a-Ge–Si–Se (9 at.% Ge, 60 at.% Si and 31 at.% Se)
functional: ML-r2SCAN
remark: a learned potential made the glass
ε_s: 11.4

amorphous gallium boron yttrium oxide (Ga0.41B0.37Y0.22O1.5)
functional: ML-r2SCAN
remark: a learned potential made the glass
ε_s: 10.2

a-Ge–Si–As–Te (8 at.% Ge, 12 at.% Si, 20 at.% As and 60 at.% Te)
functional: ML-r2SCAN
remark: a learned potential made the glass
ε_s: 18.2

amorphous Mo oxynitride with 46% N
functional: ML-r2SCAN
remark: a learned potential made the glass
ε_s: 22.1

amorphous La58Hf28Ti14 oxide
functional: ML-r2SCAN
remark: a learned potential made the glass
ε_s: 23.5

a-Zr-La-O-N (cation ratio Zr:La = 61:39, N/(N+O) = 0.45)
functional: ML-r2SCAN
remark: a learned potential made the glass
ε_s: 27.9

a-ZrScBiHfOx (Zr:Sc:Bi:Hf = 51:21:20:8)
functional: ML-r2SCAN
remark: a learned potential made the glass
ε_s: 24.0

a-MgLaOx (Mg:La = 54:46)
functional: ML-r2SCAN
remark: a learned potential made the glass
ε_s: 19.2

a-BSrOx (B:Sr = 74:26)
functional: ML-r2SCAN
remark: a learned potential made the glass
ε_s: 6.86

amorphous Sb25As30Se45
functional: ML-r2SCAN
remark: a learned potential made the glass
ε_s: 20.3

a-SiBaLaOx (Si:Ba:La = 46:27:27)
functional: ML-r2SCAN
remark: a learned potential made the glass
ε_s: 12.7

amorphous Sn61Zr23Zn16 oxide
functional: ML-r2SCAN
remark: a learned potential made the glass
ε_s: 16.2

a-Bi–Ge–Se (29 at.% Bi, 10 at.% Ge and 61 at.% Se)
functional: ML-r2SCAN
remark: a learned potential made the glass
ε_s: 20.4

a-Si-La-O-N (cation ratio Si:La = 76:24, N/(N+O) = 0.9)
functional: ML-r2SCAN
remark: a learned potential made the glass
ε_s: 13.6

amorphous Si95Zr5 oxynitride with 34% N
functional: ML-r2SCAN
remark: a learned potential made the glass
ε_s: 5.85

a-Ag–Ge–Te (28 at.% Ag, 28 at.% Ge and 44 at.% Te)
functional: ML-r2SCAN
remark: a learned potential made the glass
ε_s: 28.3

a-Si-Zr-B-O-N (cation ratio Si:Zr:B = 88:6:6, N/(N+O) = 0.06)
functional: ML-r2SCAN
remark: a learned potential made the glass
ε_s: 4.37

a-Sc–H (37 at.% Sc and 63 at.% H, 1.983 g/cm3)
functional: ML-r2SCAN
remark: a learned potential made the glass
ε_s: 14.0

amorphous Si55Ga28B11Ca6 oxynitride with 23% N
functional: ML-r2SCAN
remark: a learned potential made the glass
ε_s: 6.98

a-HfLaAlOx (Hf:La:Al = 60:23:17)
functional: ML-r2SCAN
remark: a learned potential made the glass
ε_s: 19.0

amorphous hafnium silicon zirconium oxide (Hf0.54Si0.35Zr0.11O2)
functional: ML-r2SCAN
remark: a learned potential made the glass
ε_s: 12.4

amorphous Si15As8Se77
functional: ML-r2SCAN
remark: a learned potential made the glass
ε_s: 7.24

a-ZnSnSiInOx (Zn:Sn:Si:In = 55:35:6:4)
functional: ML-r2SCAN
remark: a learned potential made the glass
ε_s: 13.8

a-Sn–Si–As–Sb (39 at.% Sn, 21 at.% Si, 28 at.% As and 12 at.% Sb)
functional: ML-r2SCAN
remark: a learned potential made the glass
ε_s: 26.4